Surrogate-model predictions

ferroelectric orthorhombic hafnium(IV) oxide, H at an interstitial site neighboring vanadium at an interstitial site by ML-predicted HSE06 (remark: shallow levels aren't counted) → E(-2/-3) - E_VBM 5.58 eV
theta-aluminum(III) oxide, B_Al-Hᵢ by ML-predicted HSE06 → complex binding energy for B_Al[0] + Hᵢ[+1] -> (B_Al-Hᵢ)[+1] (> 0 is attractive) 0.64 eV
monoclinic zirconium(IV) oxide, N_O-Niᵢ by ML-estimated HSE06 (remark: shallow levels aren't counted) → E_CBM - E(+3/+1) 3.83 eV
carborundum (space group F4̄3m), Fe interstitial migration, 3C, charge state +3 by ML-predicted r²SCAN → migration barrier 2.9 eV
gallium mononitride (space group P6₃mc), Y interstitial migration, wurtzite, charge state +3 by estimated r²SCAN → migration barrier 1.64 eV